Estimated by a model fitted to DFT

| Crystal | Functional | Remark | Work of separation [J/m²] |
|---|---|---|---|
| cubic ZnS(111)A with a cubic TmAu(111) overlayer | ML-r2SCAN+rVV10 | this method failed a lab check: work of separation | 1.85 |
| P63/m Ti3Se4(11-20) on P213 PdGa(100) | ML-r2SCAN+rVV10 | - | 0.75 |
| trigonal Hf2N2S(01-11) with an orthorhombic TaVO5(100) overlayer | ML-r2SCAN+rVV10 | - | 0.61 |
| R-3m LiPb(01-12) on Fm-3m AcH2(110) | ML-r2SCAN+rVV10 | - | 1.03 |
| I-43d Y2C3(100) on C2/m CoGe(001) | ML-r2SCAN+rVV10 | - | 3.28 |
| orthorhombic Rh2O3(100) with an orthorhombic Cr3C2(001) overlayer | ML-r2SCAN+rVV10 | this method failed a lab check: work of separation | 3.95 |
| TiO2(112) (I41/amd) with a tetragonal Rb2HgO2(001) overlayer | ML-r2SCAN+rVV10 | - | 0.29 |
| cubic LaMg(110) with an orthorhombic YGe3(021) overlayer | ML-r2SCAN+rVV10 | - | 2.22 |
| cubic HgPo(100) with an orthorhombic ScGe(010) overlayer | ML-r2SCAN+rVV10 | - | 1.44 |
| Cmcm YGe3(010) on Pm-3m KTaO3(110) | ML-r2SCAN+rVV10 | this method failed a lab check: work of separation | 1.71 |
| orthorhombic Cu2GeTe3(121) with a hexagonal Pd2Si(11-21) overlayer | ML-r2SCAN+rVV10 | - | 1.49 |
| P4/mmm MnPd(110) on P-3m1 Nd2O2Se(01-11) | ML-r2SCAN+rVV10 | this method failed a lab check: work of separation | 1.21 |
| cubic LiF(100) with a cubic Cs2TeBr6(100) overlayer | ML-r2SCAN+rVV10 | - | 0.13 |
| orthorhombic BaSi2O5(100) with a rhombohedral Al2O3(01-12) overlayer | ML-r2SCAN+rVV10 | - | 0.73 |
| hexagonal MoS2(0001) with a rhombohedral RbSmO2(0001) overlayer | ML-r2SCAN+rVV10 | - | 0.32 |
| Im-3m K(110) on Fm-3m MgSe(100) | ML-r2SCAN+rVV10 | this method failed a lab check: work of separation | 0.53 |
| cubic AlP(100) with a cubic Cu3TaSe4(110) overlayer | ML-r2SCAN+rVV10 | - | 0.82 |
| P-4m2 InGaSb2(100) [zincblende (110)] on Pnma LaRhO3(001) | ML-r2SCAN+rVV10 | - | 1.38 |
| rhombohedral RbLuS2(10-14) with an orthorhombic ScSi(010) overlayer | ML-r2SCAN+rVV10 | this method failed a lab check: work of separation | 1.05 |
| cubic Ar(111) with a cubic HfN(100) overlayer | ML-r2SCAN+rVV10 | this method failed a lab check: work of separation | 0.23 |
| P6/mmm LaZn5(10-10) on P63/mmc PdTe(10-11) | ML-r2SCAN+rVV10 | - | 2.37 |
| rhombohedral LiPb(10-11) with an orthorhombic Co2Si(101) overlayer | ML-r2SCAN+rVV10 | - | 2.28 |
| cubic TmN(100) with a hexagonal Nb3Se4(10-10) overlayer | ML-r2SCAN+rVV10 | this method failed a lab check: work of separation | 1.67 |
| cubic V(100) with a cubic NdZn(100) overlayer | ML-r2SCAN+rVV10 | - | 3.24 |
| cubic LuS(100) with a cubic ScNi2(100) overlayer | ML-r2SCAN+rVV10 | - | 2.05 |
| monoclinic Bi2Se3O10(110) with a tetragonal CaHCl(001) overlayer | ML-r2SCAN+rVV10 | - | 0.32 |
| P42/n Nb3Si(110) on P6/mmm TiB2(10-11) | ML-r2SCAN+rVV10 | - | 4.57 |
| P21/m PbTi3O7(001) on P-3m1 Ag2BaS2(0001) | ML-r2SCAN+rVV10 | - | 0.67 |
| trigonal La2O3(0001) with a cubic Ta(111) overlayer | ML-r2SCAN+rVV10 | this method failed a lab check: work of separation | 2.06 |
| ScN(001) with a CuPd(110) overlayer | ML-r2SCAN+rVV10 | this method failed its lab check | 1.78 |
| cubic NbN(100) with a cubic Cu3Au(110) overlayer | ML-r2SCAN+rVV10 | - | 2 |
| cubic Ni3Ge(110) with a cubic V3Sn(110) overlayer | ML-r2SCAN+rVV10 | - | 5.55 |